Estimates, from a fitted model

compound | ML-estimated C44 [GPa]
PbClF0.96Pt0.04 is 16.8
W-Ag compound W5Ag3 is 87
silicon mononitride (SiN) is 39.9
Eu-Sn compound Eu3.7Sn0.3 is 16.0
Na6CO5 is 22.5
yttrium tantalum oxide YTa3O9 is 77
CaSbP2RuO7 is 33.0
Lu-Au compound LuAu4 is 55
bismuth tin selenide Bi6SnSe10 is 24.4
I0.3W0.7 is 18.3
EuNi is 20.9
Ta-W compound Ta0.62W0.38 is 83
KClF6 (No. 148) is 7.9
Li11Cr8Ag3O28 is 23.3
LaCo is 14.3
silver sodium chromium oxide Ag3NaCr2O8 is 14.4